Crystal  Symmetry  Theory  Result
Li$_{2}$NpO$_{4}$  Pnma  ML-DFT-r2SCAN  shear modulus 43.4 GPa
film of Ca$_{2}$N on 6H-SiC (0001)  -  ML-DFT-r2SCAN  interface energy 1.15 J/m²